Rough figures, taken from calculations and perturbed at random

S substituting for O as a nearest neighbour of one S atom in place of a host O atom in monoclinic HfO2 was studied in approximate HSE06 (remark: a level of S_O–S_O may be missing), where its charge-neutral pair binding energy equals 0.82 eV.